Approximate values from a learned model for materials that may not exist (not calculations).

1. YAg3O3 (space group R-3c): ML-DFT-r2SCAN formation energy per atom -1.43 eV per atom